Rough figures, taken from calculations and perturbed at random

{"compound": "β-Ga2O3", "space_group": "C2/m", "system": "Hf on Ga's site next to interstitial O", "method": "approximate HSE", "transition level above valence band (+2/+1) [eV]": 0.82}
{"compound": "cubic boron nitride", "system": "complex of a S substitutional on N and a S substitutional on N (S_N–S_N)", "method": "approximate HSE", "transition level above valence band (+2/0) [eV]": 5.06}
{"compound": "monoclinic HfO2", "space_group": "P21/c", "system": "N on O's site next to a vacancy of O", "method": "approximate HSE", "remark": "the host may rearrange around N_O–v_O(+7); N_O–v_O(+7) may not be converged; N_O–v_O(+6) may not be converged", "transition level above valence band (+7/+6) [eV]": 0.16}
{"compound": "anatase titania", "system": "complex of a N substitutional on O and an Al substitutional on Ti (N_O–Al_Ti)", "method": "approximate HSE", "transition level above valence band (+1/-2) [eV]": 2.36}
{"compound": "monoclinic zirconium oxide", "system": "complex of an O-site vacancy and a C substitutional on O (V_O–C_O)", "method": "approximate HSE", "transition level above valence band (-1/-2) [eV]": 4.16}
{"compound": "zinc-blende carborundum", "system": "complex of a Si-site vacancy and an Al substitutional on Si (V_Si–Al_Si)", "method": "approximate HSE", "remark": "Al_Si–v_Si(+1) can rearrange into a lower defect; Al_Si–v_Si(0) can rearrange into a lower defect; Al_Si–v_Si can rearrange into a lower defect", "transition level above valence band (+1/0) [eV]": -0.07}
{"compound": "elemental silicon", "system": "complex of a H interstitial defect and a vacancy (H_i–V_Si)", "method": "approximate HSE", "transition level above valence band (+1/0) [eV]": 0.45}
{"compound": "gallium(III) nitride", "system": "complex of a Ga-site vacancy and a B substitutional on Ga (V_Ga–B_Ga)", "method": "approximate HSE", "remark": "B_Ga–v_Ga can rearrange into a lower defect", "transition level above valence band (0/-1) [eV]": 0.98}
{"compound": "cubic diamond (carbon)", "system": "complex of a substitutional Si atom and a substitutional Si atom (Si_C–Si_C)", "method": "approximate HSE", "transition level above valence band (+1/0) [eV]": 0.48}
{"compound": "bixbyite indium sesquioxide", "space_group": "#206", "system": "In-site vacancy (V_In)", "method": "approximate HSE", "remark": "the host may rearrange around v_In(+1)", "transition level above valence band (+1/0) [eV]": 1.24}
{"compound": "Cu2O", "space_group": "Pn-3m", "system": "Cl on O's site next to Zn on Cu's site", "method": "approximate HSE", "remark": "the host may rearrange around Cl_O–Zn_Cu(-1); the host may rearrange around Cl_O–Zn_Cu(-2)", "transition level above valence band (-1/-2) [eV]": 1.98}
{"compound": "ordered Hf0.5Zr0.5O2", "space_group": "#7", "system": "Si substitutional on Hf (Si_Hf), an ordered alloy", "method": "approximate HSE", "transition level above valence band (+1/0) [eV]": 0.73}
{"compound": "tungstenite (tungsten disulphide)", "space_group": "#194", "system": "complex of a S-site vacancy and a C substitutional on S (V_S–C_S)", "method": "approximate HSE", "transition level above valence band (0/-1) [eV]": 1.72}
{"compound": "magnesia", "system": "complex of a Mg-site vacancy and a Sc substitutional on Mg (V_Mg–Sc_Mg)", "method": "approximate HSE", "transition level above valence band (+2/+1) [eV]": 0.14}
{"compound": "Si2N2O", "space_group": "Cmc21", "system": "C on N's site next to N on O's site", "method": "approximate HSE", "transition level above valence band (-1/-2) [eV]": 3.45}
{"compound": "2H-tungsten(IV) selenide", "system": "complex of a Se-site vacancy and a P substitutional on Se (V_Se–P_Se)", "method": "approximate HSE", "remark": "P_Se–v_Se(-2) has its parts in two layers", "transition level above valence band (-1/-2) [eV]": 1.06}
{"compound": "cubic yttrium(III) oxide", "space_group": "#206", "system": "complex of an Y-site vacancy and a Hf substitutional on Y (V_Y–Hf_Y)", "method": "approximate HSE", "remark": "the host may rearrange around Hf_Y–v_Y(+1)", "transition level above valence band (+1/-2) [eV]": 1.45}
{"compound": "gallium(III) phosphide", "system": "complex of a Ga-site vacancy and an O substitutional on P (V_Ga–O_P)", "method": "approximate HSE", "transition level above valence band (-1/-2) [eV]": 0.91}
{"compound": "aluminium nitride", "system": "complex of a S substitutional on N and a Ca substitutional on Al (S_N–Ca_Al)", "method": "approximate HSE", "transition level above valence band (+1/0) [eV]": -0.02}
{"compound": "zinc-blende Si0.5Ge0.5", "system": "complex of a Ge-site vacancy and an As substitutional on Si (V_Ge–As_Si), an ordered alloy", "method": "approximate HSE", "remark": "As_Si–v_Ge(+1) can rearrange into a lower defect; As_Si–v_Ge(0) can rearrange into a lower defect; at or just beyond a band edge in HSE06", "transition level above valence band (+1/0) [eV]": -0.16}
{"compound": "alpha-aluminium oxide", "system": "complex of an O-site vacancy and a Ga substitutional on Al (V_O–Ga_Al)", "method": "approximate HSE", "transition level above valence band (-1/-2) [eV]": 7.52}
{"compound": "hafnon (hafnium orthosilicate)", "system": "complex of a P substitutional on Si and a B substitutional on Si (P_Si–B_Si)", "method": "approximate HSE", "transition level above valence band (0/-2) [eV]": 5.8}
{"compound": "beta-trisilicon tetranitride", "system": "complex of a Si antisite on the N site and an Al substitutional on Si (Si_N–Al_Si)", "method": "approximate HSE", "transition level above valence band (+2/0) [eV]": 2.19}
{"compound": "indium(III) phosphide", "system": "complex of a H interstitial defect and a Sn substitutional on In (H_i–Sn_In)", "method": "approximate HSE", "transition level above valence band (+2/0) [eV]": 0.52}
{"compound": "indium gallium zinc oxide", "space_group": "#10", "system": "complex of an O-site vacancy and a Sn substitutional on In (V_O–Sn_In), an ordered alloy", "method": "approximate HSE", "transition level above valence band (+3/+1) [eV]": 2.12}